Machine-learning estimates for possibly hypothetical materials (not calculations)

| Formula | Space group | System | Theory | Surface energy [J/m2] |
|---|---|---|---|---|
| BaK2O8S2 (11-26) surface | R-3m, #166 | - | ML-r2SCAN | 0.39 |
| CdTb2PdO5 | P4/mbm | (100) surface | ML-r2SCAN | 1.38 |